## amorphous W70In21N9
ML-r²SCAN results
remark: a learned potential made the glass; the modulus is about 15% above a fully relaxed glass's
Young's modulus: 144 GPa

## Pr2RhZr3 [R-3m], (11-20) surface
ML-r²SCAN results
surface energy: 1.27 J/m2

## CaCuAsO4 [Imma]
ML-r²SCAN results
estimated band gap: 1.05 eV

## BaSc2O [P-4m2]
ML-r²SCAN results
bulk modulus: 33.6 GPa

## Zn2Ge2Sb3As [C2], Al on Ge's site
an ML model of the study of a defect (r²SCAN+rVV10, against HSE06's band edges) results
remark: further charges may be stable
defect's formation energy in mid-gap, under the growth that favours it: 0.06 eV

## LaCo$_{2}$SiGe [P6$_{3}$/mmc]
ML-r²SCAN results
plasma frequency: 3.60 eV

## In$_{0.0625}$Ga$_{0.9375}$P/Al$_{0.125}$Ga$_{0.875}$P heterojunction (substrate: GaAs(110))
ML-HSE06 + spin-orbit coupling results
remark: this method failed a lab check
electron barrier from the first layer into the second: -0.02 eV

## Cr$_{2}$Ir$_{3}$N [P-3m1]
ML-r²SCAN results
bulk modulus: 296 GPa

## FeAl$_{6}$(111) [Cmcm] covered by platinum(111) [Fm-3m]
ML-r²SCAN+rVV10 results
remark: this method failed a lab check
work of separation: 4.72 J/m²

## amorphous Zn76Ge15Si9 oxide
ML-r²SCAN+rVV10 results
remark: a learned potential made the glass
formation energy: -1.77 eV/atom

## CuPd(110) on yttrium orthovanadate (110) (zircon structure)
ML-r²SCAN+rVV10 results
remark: this method failed a lab check
work of separation: 0.86 J/m²

## Li$_{4}$Ag$_{2}$AlSn$_{2}$BS$_{10}$ [P222$_{1}$]
ML-DD-r²SCANH with spin-orbit coupling results
estimated band gap: 3.39 eV